Estimates, from a fitted model

For each compound: ML-estimated lattice parameter [ångströms]; ML-estimated linear thermal expansion coefficient [×10⁻⁶ K⁻¹]; ML-estimated highest phonon frequency ω_max [cm⁻¹]; ML-estimated melting point [K]; ML-estimated bulk modulus [GPa]
CrCoCu0.1Ni0.9 (space group Fm-3m) is 3.759 12.2 300 1486 188
Mn3SnOs (space group Pm-3m) is 4.812 11.9 288 1494 127
Rb3Ta3(SmO6)2 (space group P-62m) is 5.759 9.8 849 1916 106
LiGa0.15Zn0.85 (space group Fd-3m) is 8.58 30.4 384 760 42.6
Sc0.7Y0.3Co2Sn (space group Fm-3m) is 7.02 12.0 285 1604 133
Ag2SrV3.9P0.1O12 (space group P4/nbm) is 10.43 8.1 990 1059 59
La2Mn2O7 (space group Fd-3m) is 8.53 9.8 688 1954 173
EuMg2As2 (space group P-3m1) is 4.396 12.3 264 1732 48.9
CaCuAs2 (space group P4/nmm) is 4.036 17.1 232 1155 65
TmBi2 (space group Fd-3m) is 6.120 15.1 129 1260 60
CsSiIO6 (space group P312) is 5.316 17.0 849 1141 52
CaTaSe2N (space group I4/mcm) is 5.229 12.2 620 1608 75
Rb0.6N1.4H0.48TeCl6 (space group Fm-3m) is 11.61 34.9 1251 425 10.8
Li2MgGeO4 (space group I-42m) is 4.889 11.6 745 1727 84
Tb2Fe2Ag2S3Cl8 (space group P-62c) is 9.61 16.4 382 886 39.0
NaO6 (space group Pm-3m) is 5.338 33.5 1382 368 14.4
Gd0.35Er0.65VO4 (space group I41/amd) is 7.17 4.6 901 1959 131
TiFeIr0.25Sb0.99Bi0.01 (space group F-43m) is 6.35 9.5 293 1606 145
Ba2GeO4 (space group R-3) is 6.86 13.9 766 1889 75
LaFe1.8Bi0.13As1.87 (space group I4/mmm) is 4.000 16.3 262 1627 85
Rb0.75Cs0.25Te0.92 (space group P4/nmm) is 8.92 31.4 164 892 14.4
LaSb3C15N9O15 (space group P63/m) is 11.16 17.3 2358 573 14.9
Ni2C3N (space group P4132) is 5.063 9.5 1404 1322 178
C0.99Si0.01O2 (space group Pa-3) is 6.267 29.4 2333 250 8.5
Ir2O2Mn2ON2 (space group I4/mmm) is 4.861 6.8 713 1594 204
Pr0.98Sb0.6885Bi0.1215Te1.21 (space group P4/nmm) is 4.529 14.6 166 1659 59
CuMgS2 (space group Fm-3m) is 5.257 12.5 359 1293 74
Ta0.9Zr0.1 (space group Im-3m) is 5.732 6.9 187 3011 179
Sr2LiGaGe2 (space group P4/nmm) is 4.683 17.2 338 1227 45.1
Ba0.7Ca10.3Re4O24 (space group I41) is 9.63 12.1 846 1845 115
CoH5 (space group F-43m) is 5.650 23.1 2225 384 33.7
LaIrI (space group P-3m1) is 4.472 17.0 209 1611 36.7